According to ML-r2SCAN+rVV10, amorphous Al25Te46Si29 (remark: a learned potential made the glass) has a Young modulus of 35 GPa.
According to ML-r²SCAN, the (20-3) surface of Na3BI6 [C2/m] has an ionization energy of 6.2 eV.